Machine-learning estimates, not calculations

## trigonal Ni₂In₃(101̄0) on cubic CoSi₂(110)
surrogate r2SCAN+rVV10 results
work of separation: 2.71 J/m^2

## Pm-3m NiAl(110) on I41/amd LuVO4(110)
surrogate r2SCAN+rVV10 results
remark: this method failed a lab check: work of separation
work of separation: 0.78 J/m^2